Estimated by a model fitted to DFT

| compound | system | method | binding energy (positive if they attract) (Ge_Si(0) + Pt_C(+4) → Ge_Si–Pt_C(+4)) [eV] |
|---|---|---|---|
| 4H-silicon carbide | defect pair of a substitutional Ge impurity at the Si site and a substitutional Pt impurity at the C site (GeSi–PtC) | estimated HSE | 0.18 |